Compound & Symmetry & Method & Abbe's number \\
\hline
MoZnMg2N4 & P-1 & ML-r2SCAN shifted to the HSE06 gap & 14.7 \\
C15H18N2F2S & P-1 & ML-r2SCAN+rVV10 shifted to the HSE06 gap & 24.3 \\
Na2TeCl6 & P21/c & ML-r2SCAN shifted to the HSE06 gap+SOC & 10.1 \\
EuAl3(InO3)4 & C2 & ML-r2SCAN shifted to the HSE06 gap & 21.2 \\
Al5FrS8 & C2/m & ML-r2SCAN shifted to the HSE06 gap & 19.8 \\
MgBaBr4 & P4/mmm & ML-r2SCAN shifted to the HSE06 gap+SOC & 32.7 \\
Be4B6O12S & I-43m & ML-r2SCAN shifted to the HSE06 gap & 85 \\
HgSO3F & P-1 & ML-r2SCAN shifted to the HSE06 gap & 32.6 \\